Estimates for ideal, clean interfaces

Q: What does ML-predicted r2SCAN+rVV10 give for a Na(100)/NbIr3(110) junction?
A: The separation work is 2.01 J m⁻².

Q: What does ML-predicted r2SCAN+rVV10 give for a cubic GaN(111)A/B6As(0001) junction?
A: The separation work is 3.51 J m⁻².

Q: What does ML-predicted r2SCAN+rVV10 give for P43212 SiO2(100) on R-3m Ge4As2Te7(0001)?
A: The separation work is 0.76 J m⁻².

Task: estimate the ML-predicted r2SCAN+rVV10 result for a TaTe4(100)/trigonal Pr2O3(0001) junction (remark: this method failed a lab check: work of separation).
Answer: separation work 0.59 J m⁻²